Estimated by a model fitted to DFT

compound & space group & case & method & result \\
\hline
theta-alumina & - & Li_{Al}–P_{Al} complex & ML-predicted HSE06 & pair binding energy (isolated defects minus complex) for (Li_{Al}-P_{Al})⁺² formed from Li_{Al}⁰ + P_{Al}⁺² 0.52 eV \\
wurtzite gallium nitride & - & B_{Ga}–Nb_{Ga} complex & ML-HSE06 & pair binding energy (isolated defects minus complex) for (B_{Ga}-Nb_{Ga})⁺¹ formed from B_{Ga}⁰ + Nb_{Ga}⁺¹ 0.25 eV \\
monoclinic hafnium oxide & P2₁/c, No. 14 & Li_{Hf}–Si_{O} complex & ML-estimated HSE06 & pair binding energy (isolated defects minus complex) for neutral pair from neutral constituents 7.98 eV \\
monoclinic ordered Hf₀.₅Zr₀.₅O₂ & Pc, No. 7 & Br_{O}–Zrᵢ complex, an ordered alloy & estimated HSE06 & pair binding energy (isolated defects minus complex) for (Br_{O}-Zrᵢ)⁻² formed from Br_{O}⁻¹ + Zrᵢ⁻¹ 0.71 eV \\
2H-tungsten diselenide & P6₃/mmc, No. 194 & F_{Se}–Re_{W} complex & surrogate HSE06 & pair binding energy (isolated defects minus complex) for (F_{Se}-Re_{W})⁺¹ formed from F_{Se}⁰ + Re_{W}⁺¹ 0.11 eV \\
beta-silicon nitride & P6₃/m, No. 176 & B_{Si}–Te_{N} complex & surrogate HSE06 & pair binding energy (isolated defects minus complex) for p-type limit, EF = Ev 2.51 eV \\
cubic boron arsenide & F4̄3m, No. 216 & Ag_{B}–Niᵢ complex & ML-estimated HSE06 & pair binding energy (isolated defects minus complex) for EF = Ev + Eg/2 0.51 eV \\
wurtzite AlN & P63mc & La on Al's site next to Ti on Al's site & ML-predicted HSE06 & pair binding energy (isolated defects minus complex) for (La_{Al}-Ti_{Al})⁺¹ formed from La_{Al}⁰ + Ti_{Al}⁺¹ 0.26 eV \\